{"formula": "a-Si70Ga16Sb14", "xc": "ML-r2SCAN+D3", "remark": "a learned potential made the glass", "per-atom formation energy [eV per atom]": -0.32}
{"formula": "a-Te39Ge37Se15Si9", "xc": "ML-r2SCAN+D3", "remark": "a learned potential made the glass", "per-atom formation energy [eV per atom]": 0.00}
{"formula": "a-Ga0.79Ta0.21O1.29N0.28", "xc": "ML-r²SCAN", "remark": "a learned potential made the glass", "per-atom formation energy [eV per atom]": -2.11}
{"formula": "a-Sb38S25Ta21Ga9Se7", "xc": "ML-r2SCAN+D3", "remark": "a learned potential made the glass", "per-atom formation energy [eV per atom]": -0.55}
{"formula": "a-Te69Ge21Sb6S4", "xc": "ML-r2SCAN+D3", "remark": "a learned potential made the glass", "per-atom formation energy [eV per atom]": 0.05}
{"formula": "amorphous Ga28Sb4Se56S12", "xc": "ML-r2SCAN+D3", "remark": "a learned potential made the glass", "per-atom formation energy [eV per atom]": -0.42}
{"formula": "amorphous Si62Ti30Y8 oxide", "xc": "ML-r²SCAN", "remark": "a learned potential made the glass", "per-atom formation energy [eV per atom]": -3.02}
{"formula": "amorphous Sb64Ta36 oxide", "xc": "ML-r²SCAN", "remark": "a learned potential made the glass", "per-atom formation energy [eV per atom]": -2.13}
{"formula": "amorphous In8Ge9Te83", "xc": "ML-r2SCAN+D3", "remark": "a learned potential made the glass", "per-atom formation energy [eV per atom]": 0.01}
{"formula": "a-SiO2–Al2O3–MgO (52.1 mol% SiO2, 18.3 mol% Al2O3, 29.6 mol% MgO)", "xc": "ML-r²SCAN", "remark": "a learned potential made the glass", "per-atom formation energy [eV per atom]": -2.98}
{"formula": "a-Te46Se29Si16Sb9", "xc": "ML-r2SCAN+D3", "remark": "a learned potential made the glass", "per-atom formation energy [eV per atom]": -0.10}
{"formula": "a-As49Se44Ge7", "xc": "ML-r2SCAN+D3", "remark": "a learned potential made the glass", "per-atom formation energy [eV per atom]": -0.01}
{"formula": "amorphous Ge41Se45S14", "xc": "ML-r2SCAN+D3", "remark": "a learned potential made the glass", "per-atom formation energy [eV per atom]": -0.19}
{"formula": "a-La2O3–Al2O3–GeO2 (41.8 mol% La2O3, 22.1 mol% Al2O3, 36.1 mol% GeO2)", "xc": "ML-r²SCAN", "remark": "a learned potential made the glass", "per-atom formation energy [eV per atom]": -3.21}
{"formula": "amorphous Te66Sc34 oxide", "xc": "ML-r²SCAN", "remark": "a learned potential made the glass", "per-atom formation energy [eV per atom]": -2.02}
{"formula": "a-GeO2–Y2O3 (75 mol% GeO2, 25 mol% Y2O3)", "xc": "ML-r²SCAN", "remark": "a learned potential made the glass", "per-atom formation energy [eV per atom]": -2.72}